Values estimated by a neural network for possibly hypothetical materials (not first-principles results):

With ML-HSE06, we obtain for Sb on Sn's site in SnSeS [P3m1] (remark: further charges may be stable) an E(+1/0) - E_VBM of 1.05 eV.

Calculations on 1L-InSe in contact with PtTe with ML-r2SCAN+rVV10 with HSE06 band edges (remark: this method failed a lab check) yield a Schottky barrier height for electrons of 0.69 eV.

With ML-r2SCAN with HSE06 band edges, we obtain for a Ni2Si contact to c-BN(110) (remark: this method failed a lab check) a Schottky barrier height for electrons of 2.90 eV.

Calculations on B4 C4 Cr6 Ta5 Ti1 [Imm2, orthorhombic] with ML-r2SCAN yield an electrical resistivity at 300 K of 52 μΩ·cm.

With ML-r2SCAN+rVV10 with HSE06 band edges, we obtain for ScTaO4(11-1) (P2/c) covered by Rb2S3(100) (Cmc21) a valence-band edge of the film above that of the substrate of 2.76 eV.

With ML-r2SCAN+rVV10 with HSE06 band edges, we obtain for R-3m Sr2NI(10-14) on P-421m BaS3(001) a valence-band edge of the film above that of the substrate of 1.38 eV.

With ML-r2SCAN, we obtain for La2Pd4InSb3 [P-4m2] a bulk modulus K of 101 GPa.

With ML-r2SCAN, we obtain for Ca2 In1 Ru4 Si3 [P-4m2, tetragonal] a formation energy per atom of -0.54 eV atom⁻¹.